Machine-learning estimates, not calculations

With estimated HSE06, we obtain for a Mn dopant on a Zn site paired with an interstitial C atom (Mn_Zn–Cᵢ) in zinc monoselenide (remark: shallow levels aren't counted) a transition level below conduction band (+2/+1) of 2.19 eV.
Calculations on a F dopant on a N site paired with a Si dopant on a B site (F_N–Si_B) in boron nitride (space group F-43m, cubic) with surrogate HSE06 (remark: shallow levels aren't counted) yield a transition level below conduction band (0/-1) of 1.42 eV.
With ML-estimated HSE06, we obtain for a Sc dopant on a Hf site paired with a Si dopant on an O site (Sc_Hf–Si_O) in hafnium(IV) oxide (space group Pca2₁, orthorhombic) (remark: shallow levels aren't counted) a transition level below conduction band (+3/+1) of 3.04 eV.
Calculations on a Be dopant on a Si site paired with a Pd dopant on a C site (Be_Si–Pd_C) in 4H-carborundum with ML-HSE06 (remark: shallow levels aren't counted) yield a transition level below conduction band (-1/-2) of 0.6 eV.
Calculations on a La dopant on an Al site paired with an interstitial Na atom (La_Al–Naᵢ) in α-aluminum(III) oxide (space group R-3c, rhombohedral) with ML-estimated HSE06 (remark: shallow levels aren't counted) yield a transition level below conduction band (+2/+1) of 7.55 eV.
Calculations on an In dopant on a Ge site paired with a Se dopant on a Ge site (In_Ge–Se_Ge) in zinc-blende SiGe (an ordered alloy) with estimated HSE06 (remark: shallow levels aren't counted) yield a transition level below conduction band (0/-1) of 0.08 eV.
Calculations on Sn on La's site next to interstitial Al in rhombohedral LaAlO3 (space group R-3c) with surrogate HSE06 (remark: shallow levels aren't counted) yield a transition level below conduction band (+4/+2) of 2.35 eV.
Calculations on a Li dopant on an In site paired with a Mg dopant on a Zn site (Li_In–Mg_Zn) in indium gallium zinc oxide (space group P2/m, monoclinic) (an ordered alloy) with estimated HSE06 (remark: shallow levels aren't counted) yield a transition level below conduction band (-1/-2) of 1.9 eV.
With ML-estimated HSE06, we obtain for a Ge dopant on a Ga site paired with a Nb dopant on a Ga site (Ge_Ga–Nb_Ga) in gallium monoarsenide (remark: shallow levels aren't counted) a transition level below conduction band (+3/+2) of 1.23 eV.
Calculations on Be on Zr's site next to Ti on Zr's site in monoclinic ZrO2 (space group P21/c) with ML-estimated HSE06 (remark: shallow levels aren't counted) yield a transition level below conduction band (+1/0) of 4.5 eV.
Calculations on a N dopant on an O site paired with a P dopant on an Y site (N_O–P_Y) in C-type yttrium sesquioxide with ML-HSE06 (remark: shallow levels aren't counted) yield a transition level below conduction band (+4/+3) of 4.13 eV.
With ML-estimated HSE06, we obtain for a Mo dopant on a Ga site paired with an interstitial F atom (Mo_Ga–Fᵢ) in gallium mononitride (remark: shallow levels aren't counted) a transition level below conduction band (+2/+1) of 1.98 eV.